Machine-learning estimates, not calculations

Within ML-estimated HSE, the sodium-scandium pair (Na_i–Sc_Si) in Si is found to have a binding energy (neutral defects, energy released on pairing) of 1.62 eV.
Within estimated HSE, the fluorine-beryllium pair (F_O–Be_Zr) in monoclinic ZrO2 (P2_1/c) is found to have a binding energy (Be_Zr^{2-} + F_O^{+} → (Be_Zr–F_O)^{-}, energy released on pairing) of 1.01 eV.
Within surrogate HSE, the tantalum-sodium pair (Ta_Ga–Na_Ga) in GaP is found to have a binding energy (Na_Ga^{2-} + Ta_Ga^{+} → (Na_Ga–Ta_Ga)^{-}, energy released on pairing) of 0.88 eV.
The phosphorus-bromine pair (P_Hf–Br_O) in monoclinic HfO2 was studied in ML-estimated HSE, where its binding energy (Br_O^{-} + P_Hf^{3-} → (Br_O–P_Hf)^{4-}, energy released on pairing) equals 1.97 eV.